Compound, Symmetry, Theory, Remark, Result
MgZr₂Al (112), P4/mmm, an ML model of the study of adsorption in HSE06+D4 (starting from r2SCAN+rVV10's structures), -, adsorption energy of S by HSE06+D4 -3.64 eV
rhombohedral Bi₃Se₄(0001) on tetragonal Hf₅Te₄(110), -, ML-r2SCAN+rVV10, this method failed a lab check, work of separation 0.74 J/m²